Estimates, from a fitted model

Columns: ML-estimated lattice constant c [Å]; ML-estimated modulus of compression [gigapascals]; ML-estimated mean atomic volume [Å³]; ML-estimated thermal conductivity k [W/(m K)]; ML-estimated formation enthalpy [eV/atom]
YAs2Ge2 (I4/mmm) | 12.97 70 21 14 -0.61
K$_2$O$_9$SSi$_3$ (P6$_3$/m) | 8.86 48.8 14.1 2.0 -2.6
K$_4$Na$_2$O$_{13}$Si$_4$Ti (P4nc) | 8.80 59 14.2 1.6 -2.8
Ho$_2$Mg$_2$NiO$_7$ (P4$_2$/mnm) | 8.22 162 10.9 2.7 -2.9
O$_5$PbSrTb$_2$ (P4/mbm) | 7.72 113 15.4 1.5 -3.1
BrLa$_5$Sb$_3$ (P6$_3$/mcm) | 7.14 61 30 1.9 -1.4
Mg$_3$MnNb$_2$O$_9$ (P$\bar{3}$c1) | 12.50 156 11.0 2.8 -2.9
Cl$_8$K$_2$Ti$_3$ (R3m) | 15.34 22.3 24 1.3 -2.0